Machine-learning estimates, not calculations

Task: estimate the ML-predicted HSE06 result for Pt on Si's site next to interstitial Cu in diamond cubic Si (space group Fd-3m).
Answer: binding energy (positive if they attract) (Pt_Si(-1) + Cu_i(0) → Pt_Si–Cu_i(-1)) 1.05 eV

Q: What does ML-HSE06 give for the Zn-Cu pair (Zn_Al–Cu_Al) in α-Al2O3 (space group R-3c)?
A: The binding energy (positive if they attract) (Cu_Al(0) + Zn_Al(0) → Cu_Al–Zn_Al(0)) is 0.4 eV.

Q: What does surrogate HSE06 give for the P-Cl pair (P_C–Cl_C) in 3C-SiC?
A: The binding energy (positive if they attract) (Cl_C(+1) + P_C(+1) + 2 e⁻ → Cl_C–P_C(0)) is -0.22 eV.

Q: What does estimated HSE06 give for Cu on B's site next to a vacancy of N in h-BN (space group P63/mmc)?
A: The binding energy (positive if they attract) (Cu_B(-1) + v_N(+1) → Cu_B–v_N(0)) is 4.66 eV.

Task: estimate the ML-estimated HSE06 result for the Co-Si pair (Co_i–Si_Hf) in baddeleyite-type HfO2.
Answer: binding energy (positive if they attract) (Si_Hf(-1) + Co_i(0) → Si_Hf–Co_i(-1)) 1.38 eV

Task: estimate the estimated HSE06 result for the Sn-Cd pair (Sn_Ga–Cd_Ga) in cubic GaAs.
Answer: binding energy (positive if they attract) (Cd_Ga(-1) + Sn_Ga(+1) → Cd_Ga–Sn_Ga(0)) 0.27 eV

Task: estimate the surrogate HSE06 result for the vacancy-Re pair (V_Ga–Re_Ga) in β-Ga2O3 (space group C2/m).
Answer: binding energy (positive if they attract) (Re_Ga(+2) + v_Ga(-3) → Re_Ga–v_Ga(-1)) 2.7 eV

Task: estimate the ML-estimated HSE06 result for the N-Si pair (N_i–Si_Zr) in ordered Hf0.5Zr0.5O2 (space group Pc) (ordered mixed crystal).
Answer: binding energy (positive if they attract) (Si_Zr(0) + N_i(+3) → Si_Zr–N_i(+3)) 2.27 eV

Task: estimate the surrogate HSE06 result for the Hf-As pair (Hf_Ge–As_Ge) in argutite (GeO2).
Answer: binding energy (positive if they attract) (As_Ge(-1) + Hf_Ge(0) → As_Ge–Hf_Ge(-1)) 0.35 eV

Task: estimate the ML-predicted HSE06 result for the Be-W pair (Be_i–W_Sn) in tetragonal rutile SnO2.
Answer: binding energy (positive if they attract) (Fermi level at the valence band's top) -1.34 eV

Task: estimate the surrogate HSE06 result for the F-F pair (F_i–F_i) in cubic GaSb.
Answer: binding energy (positive if they attract) (between neutral defects) 0.84 eV

Task: estimate the ML-estimated HSE06 result for the W-Mo pair (W_Sr–Mo_Sr) in tetragonal SrTiO3 (space group I4/mcm).
Answer: binding energy (positive if they attract) (Fermi level at mid-gap) 0.04 eV

Q: What does ML-estimated HSE06 give for the Sn-Ca pair (Sn_W–Ca_W) in 2H-WSe2 (space group P63/mmc)?
A: The binding energy (positive if they attract) (between neutral defects) is 0.72 eV.

Q: What does ML-predicted HSE06 give for the Fe-Ba pair (Fe_i–Ba_C) in cubic diamond (C)?
A: The binding energy (positive if they attract) (Ba_C(0) + Fe_i(+1) → Ba_C–Fe_i(+1)) is 3.48 eV.

Task: estimate the ML-HSE06 result for the Si-S pair (Si_La–S_O) in hexagonal La2O3.
Answer: binding energy (positive if they attract) (between neutral defects) 0.95 eV

Task: estimate the estimated HSE06 result for S on Ge's site next to Zn on Ge's site in diamond-cubic Ge (space group Fd-3m).
Answer: binding energy (positive if they attract) (S_Ge(+2) + Zn_Ge(-2) → S_Ge–Zn_Ge(0)) 1.73 eV

Task: estimate the surrogate HSE06 result for the Ti-Si pair (Ti_In–Si_O) in cubic In2O3.
Answer: binding energy (positive if they attract) (Si_O(+4) + Ti_In(+1) → Si_O–Ti_In(+5)) -0.45 eV

Q: What does estimated HSE06 give for the O-Y pair (O_i–Y_Si) in low quartz (SiO2)?
A: The binding energy (positive if they attract) (Y_Si(-1) + O_i(0) → Y_Si–O_i(-1)) is 0.86 eV.

Q: What does surrogate HSE06 give for the H-C pair (H_i–C_i) in wurtzite AlN?
A: The binding energy (positive if they attract) (C_i(0) + H_i(-1) → C_i–H_i(-1)) is 2.15 eV.

Q: What does ML-predicted HSE06 give for Ca on Ti's site next to Mg on Ti's site in rutile TiO2 (space group P42/mnm)?
A: The binding energy (positive if they attract) (Ca_Ti(0) + Mg_Ti(-2) → Ca_Ti–Mg_Ti(-2)) is 0.35 eV.

Task: estimate the ML-estimated HSE06 result for the Zn-Y pair (Zn_W–Y_W) in tungstenite (WS2) (space group P63/mmc).
Answer: binding energy (positive if they attract) (Y_W(0) + Zn_W(0) → Y_W–Zn_W(0)) 1.14 eV